Calculated results with some random noise added

approximate HSE06 run on monoclinic Ga2O3, Ge on the Ga site beside a Ge atom occupying a Ga site finished: binding energy in the neutral charge state = -0.27 eV
approximate HSE06 run on 3C-SiC, nearest-neighbor pair of P on the Si site and a B atom occupying a C site finished: binding energy (positive if they attract) (between neutral defects) = 2.98 eV
approximate HSE06 run on wurtzite GaN, Mn on Ga's site next to Si on Ga's site finished: energy gain upon Mn_Ga(+1) + Si_Ga(+1) → Mn_Ga–Si_Ga(+2) = -0.29 eV
approximate HSE06 run on silicon, Ni at an interstitial site and the In_Si substitutional defect on neighbouring sites finished: binding energy (positive if they attract) (In_Si(0) + Ni_i(0) + h⁺ → In_Si–Ni_i(+1)) = 0.34 eV
approximate HSE06 run on monoclinic HfO2, vacancy of Hf next to interstitial H (remark: the host may rearrange around v_Hf–H_i(+1); the host may rearrange around v_Hf(0)) finished: pair binding energy (v_Hf(0) + H_i(+1) → v_Hf–H_i(+1)) = 0.95 eV